# Estimates from a network trained on simulations for materials that may not exist

| crystal | symmetry | theory | result |
|---|---|---|---|
| Sc2As4O9 | P-1, no. 2 | ML-r2SCAN shifted to the HSE06 gap | Abbe number 28 |
| Gd3Ga5O12 | Ia-3d, no. 230 | ML-r2SCAN shifted to the HSE06 gap | refractive index at 589 nm 1.9 |